These calculated values have been blurred a little, so none is exact

approximate HSE06 gives a Sn–Ga defect pair (SnSi–GaSi) in α-quartz SiO2 (remark: the host may rearrange around Ga_Si–Sn_Si(+1)) an E(0/+1) - E_VBM of 0.05 eV.
approximate HSE06 predicts that a H–Hf defect pair (H_i–Hf_Al) in α-Al2O3 has an E(−1/0) - E_VBM of 8.04 eV.
approximate HSE06 predicts that N on O's site next to a vacancy of O in monoclinic HfO2 (space group P21/c) has an E(−1/0) - E_VBM of 4.08 eV.
approximate HSE06 gives a B–Al defect pair (BSi–AlSi) in 3C-SiC (space group F-43m) an E(−2/−1) - E_VBM of 0.86 eV.